Output of a DFT surrogate for known or invented materials (not simulated directly):

Calculations on Si(100) covered by RuO2, with segregated F with ML-r2SCAN with HSE06 band edges (remark: this method failed a lab check) yield an electron barrier of 0.5 eV.